amorphous As21Se48S31
functional: ML-r²SCAN+D3
remark: a learned potential made the glass
energy of formation: 0.04 eV atom⁻¹